Formula, Space group, Case, Theory, Remark, Result
Y3Ru2Al9(112) surface, Immm, -, ML-DFT (r2SCAN), -, work function 3.94 eV
SrCaLaBiO6, Pc, lithium substitutional on calcium (LiCa), ML-hybrid DFT (HSE06), further charges may be stable, ε(-/0) − Ev 0.87 eV